Estimates, from a fitted model

For each compound: ML-estimated bandgap [eV]; ML-estimated formation enthalpy [eV/atom]; ML-estimated mean atomic volume [Å³]; ML-estimated point of fusion [K]
KRbO is 2.70 -1.2 22.8 905
Cu1.88Rb0.12NiSnSe4 is 1.07 -0.36 22.6 941
TbCa₂OsO₆ is 1.37 -2.8 12.82 2114
P₄Rh is 0.43 -0.55 15.96 1492
FeNa₂Se₄Sn is 1.28 -0.77 26.6 940
Pr₂W₄O₁₁ is 1.05 -2.6 12.91 1944
K5Li6(LaO2)11 is 5.22 -3.0 15.98 1872
AgIn3Si2Se2 is 1.07 -0.29 24.7 896